Estimates from a network trained on simulations for known or invented materials (not simulated directly)

Crystal  Symmetry  System  Functional  Remark  Result
Y2Be2MnSi2O10  P21/c  -  ML-r2SCAN+U  -  electron effective mass m* 1.59 m_0
Y$_{2}$O$_{3}$  Ia$\bar{3}$  Tm substituting for Y, in the growth limit that most favours this defect  ML-r2SCAN with HSE06 band edges  further charges may be stable  energy of defect formation with the Fermi level at the gap centre 0.10 eV
Si$_{0.93}$Al$_{0.07}$O$_{1.045}$N$_{0.614}$ glass  -  -  an ML model of a learned potential  -  ρ 2.62 g/cm3
ScNiGa2 on Ge(111)  -  -  ML-r2SCAN with HSE06 band edges  this method failed a lab check  Schottky barrier to the conduction band 0.38 eV
PbTiO$_{3}$/BiIn$_{0.75}$Sc$_{0.25}$O$_{3}$ heterojunction on a (001) SrSnO$_{3}$ substrate  -  -  an ML model of a dielectric-dependent hybrid + spin-orbit coupling  this method failed a lab check  band offset VBM(PbTiO$_{3}$) − VBM(BiSc$_{0.25}$In$_{0.75}$O$_{3}$) 0.25 eV
film of cubic SrO(100) on cubic GaAs(100)  -  -  ML-r2SCAN+rVV10 with HSE06 band edges  -  band offset VBM(SrO) − VBM(GaAs) -2.79 eV
Ni  Fm$\bar{3}$m  Hf at infinite dilution  ML-DFT-r2SCAN  -  heat of solution with respect to the pure elemental solute -1.00 eV
50.4Ta$_{2}$O$_{5}$–27.1SiO$_{2}$–22.6HfO$_{2}$ glass (mol%)  -  -  ML-r2SCAN+rVV10  a learned potential made the glass  elastic modulus 89 GPa